Crystal & Method & Remark & n-SBH [eV] \\
\hline
rhombohedral cesium oxide (0001) contacted by cubic nickel disilicide (111) & ML-r2SCAN+rVV10 with HSE06 band edges & this method failed a lab check & 1.70 \\